LaPt2In3 [P6/mmm, #191] by ML-r²SCAN => Poisson's coefficient ν 0.32
Rb6CaNp3Ni6S13 [Pnma, #62] by ML-r2SCAN shifted to the HSE06 gap => η_max of an ideal 0.5 μm thick solar cell (direct transitions only) 27 %